Output of a DFT surrogate for real and hypothetical materials.

Task: estimate the ML-r²SCAN+rVV10 and r²SCAN result for Si3Ag7Te3IrS8 (Imm2).
Answer: h⁺ polaron binding energy 21.1 meV